silicon titanium hafnium oxynitride glass (Si₀.₃₉Ti₀.₃₆Hf₀.₂₅O₁.₆₀₇N₀.₂₆₂) by ML-r2SCAN+rVV10 (remark: a learned potential made the glass) -> elastic modulus 113 GPa
Ti₀.₄₁Ga₀.₃Zr₀.₂₉O₁.₈₅ glass by ML-r2SCAN+rVV10 (remark: a learned potential made the glass) -> elastic modulus 123 GPa
Zr₀.₆₇H₀.₃₃ glass (mass density 1.691 g cm⁻³) by ML-r2SCAN+rVV10 (remark: a learned potential made the glass) -> elastic modulus 74 GPa
Zr₀.₇₆Al₀.₂P₀.₀₄O₁.₉₂ glass by ML-r2SCAN+rVV10 (remark: a learned potential made the glass) -> elastic modulus 137 GPa